Crystal	Symmetry	System	Functional	Remark	Result
Zr6AgSe2	I4/mmm	-	ML-DFT-r2SCAN	-	formation energy from the elements -0.66 eV atom⁻¹
monoclinic ZnSiO3(110)/cubic CdTe(111)B interface	-	-	ML-r2SCAN+rVV10 with HSE06 band edges	-	ΔEv (ZnSiO3 relative to CdTe) -3.25 eV
monoclinic Au3BO4	C2	Tm_Au, in the growth that favours it most	ML-r2SCAN+rVV10 with HSE06 band edges	further charges may be stable	defect formation energy at mid-gap 3.54 eV
a-Si0.86Ti0.14O2	-	-	ML-DFT-r2SCAN	a learned potential made the glass	formation energy per atom -2.94 eV atom⁻¹
tetragonal CaCdHg2S4	P-42m	temperature: 300	ML-r2SCAN+rVV10	-	average lattice thermal conductivity κL at 300 K without isotope scattering (Boltzmann transport equation, r2SCAN) 0.74 W m⁻¹ K⁻¹
a-Ga0.11Ge0.42Sb0.24Te0.23	-	-	ML-r2SCAN+D3	a learned potential made the glass	predicted energy gap excluding band tails 1.09 eV
Sr2Mg6Fe3Ag3Ir2	P4/mmm	-	ML-DFT-r2SCAN	-	modulus of elasticity in shear 30.2 GPa
trigonal ReVBr4O3F2	P3m1	-	ML-r2SCAN+rVV10	-	hole effective mass 2.14 mₑ
monoclinic Sn2OIF	P2_1/c	-	ML-DFT-r2SCAN	-	bulk modulus B 13.7 GPa
rhombohedral Ag6ScYLa	R-3m	-	ML-DFT-r2SCAN	-	predicted band gap Eg 0.00 eV
interface of ZnxCd1−xSe (x = 0.4375) with HgxCd1−xS (x = 0.5) on a (001) InP substrate	-	-	ML-HSE06 + spin-orbit coupling	this method failed a lab check	ΔEc (Hg0.5Cd0.5S relative to Zn0.4375Cd0.5625Se) -0.73 eV
a-Si0.48Nb0.32La0.2O2.06	-	-	ML-r2SCAN+rVV10	a learned potential made the glass	elastic modulus (E) 66 GPa
C8H6ClBi	P-1	-	ML-r2SCAN+rVV10	-	conduction-band effective mass 2.40 mₑ
bilayer of VAsSe4	-	-	ML-r2SCAN+rVV10	this method failed a lab check	separation work 0.311 J m-2
orthorhombic LaInO3(001)/monoclinic ZnSiO3(110) interface, fit 2	-	-	ML-r2SCAN+rVV10 with HSE06 band edges	-	ΔEv (LaInO3 relative to ZnSiO3) 0.97 eV
Ga4SiSb2Te	I-42m	Sb on Te's site, in the growth that favours it most	ML-r2SCAN+rVV10 with HSE06 band edges	further charges may be stable	defect formation energy at mid-gap -0.15 eV